| Crystal | Symmetry | Case | Method | Remark | Result |
|---|---|---|---|---|---|
| F-terminated diamond(110) covered by ZrIr2 | - | - | ML-r²SCAN with HSE06 band edges | this method failed a lab check | electron barrier 0.73 eV |
| a-SiO2/PaO_x/a-HfO2 (3.6×10¹⁴ Pa atoms/cm² in the interlayer) | - | - | ML-DFT (r2SCAN) | a learned potential made the glass; this method failed a lab check; the HfO2 is largely crystalline | threshold shift -0.213 V |
| Fe15Ge4Pd6Pt10 | P-1, No. 2 | - | ML-DFT (r2SCAN) | - | formation energy -0.25 eV per atom |
| Na2LiInAs2 | Cmce, No. 64 | As monovacancy (V_As), growth conditions giving the lowest defect formation energy | ML-r²SCAN+rVV10 with HSE06 band edges | further charges may be stable | formation energy with Fermi level in mid gap 1.08 eV |